# Approximate values from a learned model for materials that may not exist

ML-r2SCAN with HSE06 band edges gives Li substituting for Mg in magnesium thioindate (space group Fd-3m, no. 227) (in the growth that favours it most) (remark: further charges may be stable) a defect formation enthalpy with the Fermi energy at midgap of 0.4 eV.
an ML model of the study of a defect (r2SCAN, against HSE06's band edges, with one trapped carrier's self-interaction removed) predicts that vanadium substituting for Te in Ba3Te2O9 (space group P63/mmc, no. 194) (remark: further charges may be stable) has a defect formation energy at mid-gap under the most favorable growth conditions of 1.5 eV.
ML-r2SCAN+rVV10 with HSE06 band edges predicts that a vacancy on the Te sublattice in Au3YTe3 (space group R-3, no. 148) (in the growth that favours it most) (remark: further charges may be stable) has a defect formation enthalpy with the Fermi energy at midgap of 1.8 eV.
an ML model of the study of a defect (r2SCAN, against HSE06's band edges) gives a F interstitial defect in magnesium germanium diarsenide (space group I-42d, no. 122) (remark: further charges may be stable) a defect formation energy at mid-gap under the most favorable growth conditions of 1.9 eV.
ML-r2SCAN with HSE06 band edges predicts that a H interstitial defect in Be2BaSi2O7 (space group Pmn21, no. 31) (in the growth that favours it most) (remark: further charges may be stable) has a defect formation enthalpy with the Fermi energy at midgap of 1.7 eV.
an ML model of the study of a defect (r2SCAN+rVV10, against HSE06's band edges) predicts that Ti on In's site in InSe (space group P63/mmc) (remark: further charges may be stable) has a defect formation energy at mid-gap under the most favorable growth conditions of 1.4 eV.
ML-r2SCAN+rVV10 with HSE06 band edges gives Ga on Sn's site in AgCuZnSnSe4 (space group I-4) (in the growth that favours it most) (remark: further charges may be stable) a defect formation enthalpy with the Fermi energy at midgap of 0.3 eV.
ML-r2SCAN with HSE06 band edges predicts that Cl substituting for O in PtSm4O8 (space group C2/m, no. 12) (in the growth that favours it most) (remark: further charges may be stable) has a defect formation enthalpy with the Fermi energy at midgap of 2.3 eV.
ML-r2SCAN with HSE06 band edges gives Mg substituting for La in La3SbO3 (space group C2/m, no. 12) (in the growth that favours it most) (remark: further charges may be stable) a defect formation enthalpy with the Fermi energy at midgap of 0.5 eV.
ML-r2SCAN+rVV10 with HSE06 band edges predicts that antisite S on the Ge sublattice in Ge8S7Se (space group R3m, no. 160) (in the growth that favours it most) (remark: further charges may be stable) has a defect formation enthalpy with the Fermi energy at midgap of 1.7 eV.
ML-r2SCAN with HSE06 band edges predicts that antisite Pu on the Pb sublattice in PuPbK2S4 (space group P2/m, no. 10) (in the growth that favours it most) (remark: further charges may be stable) has a defect formation enthalpy with the Fermi energy at midgap of -0.1 eV.
ML-r2SCAN with HSE06 band edges gives N on O's site in La7Nb3O18 (space group P1) (in the growth that favours it most) (remark: further charges may be stable) a defect formation enthalpy with the Fermi energy at midgap of 1.3 eV.